Machine-learning estimates, not calculations

{"compound": "TiC(100)/NdSe(100)", "method": "ML-predicted r²SCAN+rVV10", "work of separation (WoS) [J m⁻²]": 1.58}
{"compound": "TaN(10-11) [P-62m]/YGe(010)", "method": "ML-predicted r²SCAN+rVV10", "work of separation (WoS) [J m⁻²]": 2.52}
{"compound": "AuZn(111)/LaTe(100)", "method": "ML-predicted r²SCAN+rVV10", "work of separation (WoS) [J m⁻²]": 1.53}
{"compound": "Cu3Au(111)/RhSi(001)", "method": "ML-predicted r²SCAN+rVV10", "remark": "this method has passed no lab check, and failed one on pairs that react", "interfacial cleavage energy [J m⁻²]": 2.71}
{"compound": "NdPt2(111)/ThNi2(10-11)", "method": "ML-predicted r²SCAN+rVV10", "work of separation (WoS) [J m⁻²]": 3.25}
{"compound": "MoC(10-10)/InPS4(100)", "method": "ML-predicted r²SCAN+rVV10", "remark": "this method failed a lab check: work of separation", "work of separation (WoS) [J m⁻²]": 1.29}
{"compound": "Pb(001)/WB(112)", "method": "ML-predicted r²SCAN+rVV10", "remark": "this method has passed no lab check, and failed one on pairs that react", "interfacial cleavage energy [J m⁻²]": 1.56}
{"compound": "ZrRu(100)/Mg2Si(111)", "method": "ML-predicted r²SCAN+rVV10", "remark": "this method failed a lab check: work of separation", "work of separation (WoS) [J m⁻²]": 3.42}
{"compound": "CoGa3(001)/Cu2ZnSiS4(110)", "method": "ML-predicted r²SCAN+rVV10", "remark": "this method failed a lab check: work of separation", "work of separation (WoS) [J m⁻²]": 1.05}
{"compound": "Ti3Ge(110)/Ta6S(100)", "method": "ML-predicted r²SCAN+rVV10", "work of separation (WoS) [J m⁻²]": 3.88}
{"compound": "ZnWO4(010)/CaMg2N2(10-11)", "method": "ML-predicted r²SCAN+rVV10", "work of separation (WoS) [J m⁻²]": 1.08}
{"compound": "VNi3(112)/RbPrSe2(0001)", "method": "ML-predicted r²SCAN+rVV10", "remark": "this method failed a lab check: work of separation", "work of separation (WoS) [J m⁻²]": 0.55}
{"compound": "Cs2O(0001)/KLaO2(0001)", "method": "ML-predicted r²SCAN+rVV10", "work of separation (WoS) [J m⁻²]": 0.14}
{"compound": "Nb(110)/BaMg2Bi2(10-11)", "method": "ML-predicted r²SCAN+rVV10", "remark": "this method failed a lab check: work of separation", "work of separation (WoS) [J m⁻²]": 1.38}
{"compound": "SrRuO3(010)/LaS(100)", "method": "ML-predicted r²SCAN+rVV10", "work of separation (WoS) [J m⁻²]": 3.84}
{"compound": "TiTe2(0001)/CuMnAs(001)", "method": "ML-predicted r²SCAN+rVV10", "work of separation (WoS) [J m⁻²]": 1.31}
{"compound": "Zr5Ge3(10-10)/ZrGeTe4(010)", "method": "ML-predicted r²SCAN+rVV10", "remark": "this method failed a lab check: work of separation", "work of separation (WoS) [J m⁻²]": 1.76}
{"compound": "Pm-3m MgAu(110) on I4/mcm CuAl2(101)", "method": "ML-predicted r²SCAN+rVV10", "work of separation (WoS) [J m⁻²]": 2.07}
{"compound": "WC(10-10)/RbLuO2(0001)", "method": "ML-predicted r²SCAN+rVV10", "remark": "this method failed a lab check: work of separation", "work of separation (WoS) [J m⁻²]": 0.69}
{"compound": "Fm-3m Ag(100) on Fm-3m PbF2(110)", "method": "ML-predicted r²SCAN+rVV10", "remark": "this method failed a lab check: work of separation", "work of separation (WoS) [J m⁻²]": 0.53}
{"compound": "Cr2AlC(0001)/TaSi2(0001)", "method": "ML-predicted r²SCAN+rVV10", "work of separation (WoS) [J m⁻²]": 5.67}
{"compound": "P63/mmc La(0001) on Pm-3m YB6(111)", "method": "ML-predicted r²SCAN+rVV10", "work of separation (WoS) [J m⁻²]": 2.13}
{"compound": "t-ZrO2(101)/CuAlS2(110)", "method": "ML-predicted r²SCAN+rVV10", "work of separation (WoS) [J m⁻²]": 1.15}
{"compound": "R-3m Pt3Te4(0001) on P63/mmc Cd(0001)", "method": "ML-predicted r²SCAN+rVV10", "work of separation (WoS) [J m⁻²]": 0.66}
{"compound": "RbAlF4(001)/AgTaF6(001)", "method": "ML-predicted r²SCAN+rVV10", "work of separation (WoS) [J m⁻²]": 0.61}
{"compound": "CuGaSe2(110)/AlSb(110)", "method": "ML-predicted r²SCAN+rVV10", "work of separation (WoS) [J m⁻²]": 0.51}
{"compound": "Ca(111)/RhSi(001)", "method": "ML-predicted r²SCAN+rVV10", "remark": "this method has passed no lab check, and failed one on pairs that react", "interfacial cleavage energy [J m⁻²]": 2.57}
{"compound": "MnIr(112)/ScNiSb(110)", "method": "ML-predicted r²SCAN+rVV10", "remark": "this method failed a lab check: work of separation", "work of separation (WoS) [J m⁻²]": 3.05}
{"compound": "V2C(111)/InNbO4(11-1)", "method": "ML-predicted r²SCAN+rVV10", "remark": "this method failed a lab check: work of separation", "work of separation (WoS) [J m⁻²]": 2.9}
{"compound": "Co2Al9(011)/MgCN2(01-12)", "method": "ML-predicted r²SCAN+rVV10", "remark": "this method failed a lab check: work of separation", "work of separation (WoS) [J m⁻²]": 0.8}
{"compound": "TbVO4(100)/MgCl2(0001)", "method": "ML-predicted r²SCAN+rVV10", "work of separation (WoS) [J m⁻²]": 0.3}
{"compound": "I41/amd Sn(100) on Fddd SrN6(001)", "method": "ML-predicted r²SCAN+rVV10", "remark": "this method failed a lab check: work of separation", "work of separation (WoS) [J m⁻²]": 0.28}